All results below come from a machine-learned surrogate that estimates what the named method would give; none is a calculation or measurement. Some random noise has been added.

The ML-HSE06 hybrid DFT result for the binding energy Eb (neutral pair from neutral constituents, isolated defects minus complex) of a vacancy–In defect pair (V_Ge–In_Ge) in zincblende SiGe (No. 216, atomically ordered alloy) is 1.9 eV.
The table lists the ML-r2SCAN meta-GGA segregation energy for the Pt2Si/Si(111) heterointerface hosting tellurium on a host lattice site (remark: an idealized interface) as -1.9 eV.
Next is the iron-aluminum pair (Feᵢ–Al_Ge) in zinc-blende SiGe (F4̄3m, ordered alloy structure), where ML-HSE06 hybrid DFT puts the binding energy of the complex for neutral defects (positive means attraction) at 1.22 eV.
For P on O's site next to interstitial Nb in anatase TiO2 (I41/amd), the binding energy (positive if they attract) (between neutral defects) at the ML-HSE06 hybrid DFT level of theory is 3.0 eV.
ML-r2SCAN meta-GGA | CaAl2 (relaxed from COD 1010450) on Si(100) with one niobium atom in an interstitial position at the interface (remark: an idealized interface) | best-site segregation energy (interface minus semiconductor interior) | about -1.2 eV
Going by ML-HSE06 hybrid DFT, the pairing energy (neutral defects, positive = bound) for a nearest-neighbor Sn_Si–Sb_Si pair in zinc-blende Si0.5Ge0.5 (F-43m, cubic, an ordered alloy) should be 0.5 eV.
Evaluating the segregation energy (best interface site versus semiconductor bulk, negative values favour pile-up) for ruthenium at an interstitial site at the interface between Zr2Si and Si(111) (remark: an idealized interface) with ML-r2SCAN meta-GGA gives about -1.8 eV.
Going by ML-HSE06 hybrid DFT, the pairing energy (isolated defects minus complex) for neutral defects for Au on Ca's site next to P on Ca's site in CaF2 (Fm-3m) should be 5.99 eV.
The ML-HSE06 hybrid DFT binding energy E_b (neutral defects, isolated defects minus complex) for Br on O's site next to C on O's site in wurtzite BeO (P63mc) is about 6.3 eV.
The short answer is that the ML-HSE06 hybrid DFT binding energy of the complex for neutral defects (isolated defects minus complex) for antimony substituting for oxygen paired with bromine substituting for oxygen (Sb_{O}–Br_{O}) in alpha-quartz SiO2 (P3_221) is about 3.4 eV.
The value we adopt for the ML-r2SCAN meta-GGA interface segregation energy (lowest-energy interface site minus semiconductor bulk site) of an interface between Lu (hcp) and Si(110) containing the hafnium interstitial (remark: an idealized interface) is about -2.08 eV.
The value we adopt for the ML-r2SCAN meta-GGA best-site segregation energy of an interface between Ta2Co and Si(100) containing a single zinc interstitial (remark: an idealized interface) is -2.5 eV.
Property: binding energy of the complex (neutral pair from neutral constituents, > 0 is attractive); system: a defect pair of a N-on-Ge substitution and a Fe interstitial defect (N_Ge–Fe_i) in zinc-blende SiGe (F-43m, cubic, chemically ordered alloy); ML-HSE06 hybrid DFT value: 2.42 eV.
Our ML-r²SCAN+rVV10 estimate of the relaxed work of adhesion for the Au(001)/Ni2B(112) (CuAl2 structure) interface after the addition of 0.80 ML of chlorine (remark: this method has passed no lab check, and failed one on pairs that react) is 0.9 J/m^2.
Based on ML-HSE06 hybrid DFT, the neutral-interstitial binding energy for the vacancy-dopant cluster Al2V in diamond-cubic germanium after capturing an extra chromium atom between lattice sites is estimated at about 2.54 eV.
Question: For Ta2O5(100) (B-type pentoxide structure) covered first with 2.5e14 sulfur atoms per square centimetre and then with Co(0001) (remark: this method failed a lab check: a work of adhesion's change between two substrates), what is the work of separation in ML-r²SCAN+rVV10? Answer: 0.6 J/m^2.
The ML-r2SCAN meta-GGA value of the segregation energy (dopant energy at the best interface site minus that inside the semiconductor) for one palladium atom in an interstitial position at the interface between CoSi and Si(111) (remark: an idealized interface) is -1.8 eV.
